| crystal | space group | case | theory | surface energy per unit area [J/m²] |
|---|---|---|---|---|
| (310) orthorhombic Gd2Si2O7 surface | Pnma | - | ML-r²SCAN | 1.12 |
| HCrO4 | Pnc2 | (112) surface | ML-r²SCAN | 0.19 |
| (001) TlIn5(OH)6F12 surface | P-1 | - | ML-r²SCAN | 0.53 |
| (321) Ta6RuAu surface | Pm-3 | - | ML-r2SCAN+rVV10 | 3.22 |
| (110) CeAsS surface | Pnma | - | ML-r2SCAN+rVV10 | 0.93 |
| (061) Ag2CdGeSe2S2 surface | C2 | - | ML-r2SCAN+rVV10 | 0.50 |
| (100) MgCoAl4 surface | Pmma | - | ML-r²SCAN | 1.39 |
| (331) Zr4Ni5As4 surface | P-43m | - | ML-r²SCAN | 1.75 |
| (101) ordered MgSn0.5Si0.5As2 surface | I-4 | - | ML-r2SCAN+rVV10 | 0.88 |
| ScWN3 | C2/c | (11-2) surface | ML-r²SCAN | 1.37 |
| (0001) Ba2LiHf3Te7 surface | P-3m1 | - | ML-r²SCAN | 0.31 |
| (110) ordered Ba0.75Sr0.25Ga2Si2 surface | Fmm2 | - | ML-r²SCAN | 0.72 |